A fitted model's guesses for materials that may not exist

Formula; Theory; Unrelaxed work of adhesion [J m-2]
monolayer SnS contacted by NbC (100); ML-r2SCAN+rVV10; 0.76
monolayer PtTe2 contacted by Rh (111); ML-r2SCAN+rVV10; 2.02